Machine-learning estimates, not calculations

antiferrodistortive SrTiO3, In at a site normally held by Sr paired with one Re atom in place of a host Sr atom at nearest-neighbour distance; ML-predicted HSE06; binding energy (positive if they attract) (between neutral defects): 0.19 eV
bixbyite In2O3, zirconium atom occupying an indium site next to a chlorine atom at an interstitial site; surrogate HSE06; energy lowering upon pairing, Zr_In(+1) + Cl_i(+1) → Zr_In–Cl_i(+2): -0.17 eV
α-Al2O3, Ge_Al-Mo_Al pair; surrogate HSE06; complex binding energy for total charge +2: -0.35 eV
wurtzite AlN, La substituting for Al directly beside the Te-on-N substitution; ML-HSE06; pair binding energy at total charge +3: 0.89 eV
litharge-type SnO, single S atom replacing O directly beside the O interstitial; ML-estimated HSE06; association energy for S_O(0) + O_i(-2) → S_O–O_i(-2): 0.16 eV
rhombohedral LaAlO3, Hf_Al-W_Al pair; ML-HSE06; fixed-charge binding energy for Hf_Al(+1) + W_Al(+3) → Hf_Al–W_Al(+4): -0.3 eV
monoclinic HfO2 in P21/c, single O interstitial and one Y atom in place of a host Hf atom side by side; ML-estimated HSE06; binding energy for E_F pinned at the conduction band's bottom: -0.07 eV
h-BN, As_B substitutional defect as a nearest neighbour of the Cl_N substitutional defect; estimated HSE06; complex binding energy, As_B(0) + Cl_N(-1) → As_B–Cl_N(-1): 3.75 eV
zinc-blende CdTe, C replacing a Te atom next to F substituting for Te; ML-HSE06; binding energy (Fermi level at the valence band's top): 0.42 eV
beta-Ga2O3 in C2/m, magnesium replacing a gallium atom paired with interstitial gallium; ML-estimated HSE06; binding energy for E_F pinned at mid-gap: 2 eV
zinc-blende ZnSe in F-43m, Sc on Zn's site next to a vacancy of Zn; estimated HSE06; energy lowering upon pairing, Sc_Zn(+1) + v_Zn(0) → Sc_Zn–v_Zn(+1): 0.29 eV
germanium, B at a Ge site next to an extra, interstitial Cu atom; estimated HSE06; binding energy (positive if they attract) (between neutral defects): 1.13 eV
silicon, O on Si's site next to Pt on Si's site; ML-HSE06; reaction energy gain for O_Si(0) + Pt_Si(0) → O_Si–Pt_Si(0): 1.95 eV
fluorite CaF2, Be_Ca-Li_i complex; ML-HSE06; pair binding energy (Be_Ca(+1) + Li_i(+1) → Be_Ca–Li_i(+2)): 0.31 eV
C in Fd-3m, vacant carbon site next to a N_i interstitial; surrogate HSE06; charge-neutral pair binding energy: 6.55 eV
β-Si3N4, single Fe atom replacing Si paired with Be occupying one Si site at nearest-neighbour distance; estimated HSE06; neutral binding energy: 0.92 eV